| formula | space group | case | method | remark | result |
|---|---|---|---|---|---|
| Zn2Si2AsP3 | C2, #5 | N substitutional on Si (N_{Si}) | ML-r²SCAN with HSE06 band edges | further charges may be stable | (+1/0) CTL above the VBM 0.9 eV |
| crystalline Mo3WC4 on amorphous Al2O3 | - | - | ML-r2SCAN | a learned potential made the glass | unrelaxed W_sep 0.9 J m⁻² |
| tin(IV) selenide | P-3m1, #164 | Sb substitutional on Sn (Sb_{Sn}) | ML-r²SCAN+rVV10 with HSE06 band edges | further charges may be stable | (+1/0) CTL above the VBM 0.8 eV |
| SrPCuSi | R3m, #160 | - | ML-r2SCAN | - | shear elastic modulus 42 GPa |
| V2Zn5FeCu3 | P4mm, #99 | - | ML-r²SCAN, from the Fermi surface | - | mean plasma frequency 3.6 eV |
| non-crystalline silicon-antimony-sulfur (31 at.% Si, 40 at.% Sb and 29 at.% S) | - | - | ML-r2SCAN | a learned potential made the glass | total dielectric constant (electronic + ionic) 17 |
| CsNaGa2Cl8 | R-3, #148 | - | ML-r²SCAN+rVV10 | - | m_h 12 m_0 |
| CaCr2As2 | Pn-3m, #224 | neutral As vacancy (V_{As}), under arsenic-rich conditions | ML-r2SCAN | - | E_f 2.5 eV |
| MgCN2 | Pna21 | N vacancy | ML-HSE06 | further charges may be stable | (+1/0) CTL above the VBM 3.8 eV |
| amorphous iron-hafnium-cobalt-phosphorus (87 at.% Fe, 6 at.% Hf, 4 at.% Co and 3 at.% P) | - | - | ML-r2SCAN | a learned potential made the glass; the modulus is about 15% above a fully relaxed glass's | Young's modulus of elasticity 143 GPa |
| Rh3V2O10 | P42/mnm | - | ML-r2SCAN | - | Drude plasma energy ħΩ_p 1.3 eV |
| Cu3GeO | Pnma, #62 | - | ML-r²SCAN+rVV10 | without LO-TO splitting | highest phonon wavenumber at q = 0 (without LO–TO splitting) 502 cm^-1 |
| PrGaBOF5 | I-4, #82 | - | ML-HSE06 | - | high-frequency dielectric constant 2.6 |
| Sc2ZrSnO6 | P1 | - | ML-r2SCAN | - | high-frequency dielectric constant 5.0 |
| Sr6InGaH2Se8 | Pmm2, #25 | Mg substitutional on In (Mg_{In}) | ML-r²SCAN+rVV10 with HSE06 band edges | further charges may be stable | (+1/0) CTL above the VBM 0.4 eV |
| rhombohedral ZnTiO3(10-14) with a cubic TiC(100) overlayer | - | - | ML-r²SCAN+rVV10 with HSE06 band edges | this method failed a lab check | Schottky barrier height for electrons 1.5 eV |
| marcasite-type CuSe2(010) grown on orthorhombic MoP2(111) | - | - | ML-r²SCAN+rVV10 | this method failed a lab check | work of separation 1.3 J m⁻² |
| Lu2In3P5 | Cmc21, #36 | In vacancy (V_{In}) | ML-r²SCAN with HSE06 band edges | further charges may be stable | (+1/0) CTL above the VBM 0.7 eV |
| La3Y2Bi3 | P63/mcm, #193 | - | ML-r²SCAN+rVV10 | - | bulk modulus 56 GPa |
| ordered Cd0.5Zn0.5As2 | P21/c, #14 | - | ML-r²SCAN, quasi-harmonic to first order | - | average linear CTE at 300 K (r2SCAN) 7 ppm/K |
| PH16C7N3O6 | Pm, #6 | - | ML-HSE06 | - | estimated E_gap 5.7 eV |
| Ca2ScWO6 | P21/c, #14 | As substitutional on O (As_{O}), optimal growth conditions for forming the defect | ML-r²SCAN with HSE06 band edges | further charges may be stable | E_form (E_F at midgap) 3.4 eV |
| AuSbO | P21/c, #14 | - | ML-r²SCAN+U | - | ΔH_f -0.7 eV atom⁻¹ |
| non-crystalline Si19.4Y17Sc2.3O48.4N12.9 | - | - | ML-HSE06 | a learned potential made the glass | estimated band gap E_g including band-tail states 4.6 eV |